Estimates, from a fitted model

Using Zr0.97Ta0.03V2? Its ML-estimated bulk modulus K is 137 GPa. Caption: ZnFe2.7In0.3N unit cell. ML-estimated incompressibility: 160 GPa. One useful number: BaGe3O9Ti has an ML-estimated bulk modulus of 107 GPa. Correction: the ML-estimated bulk modulus of Br2OS is 9 GPa. The ML-estimated bulk modulus K characteristic of F2 (P63/mmc) is 4.12 gigapascals.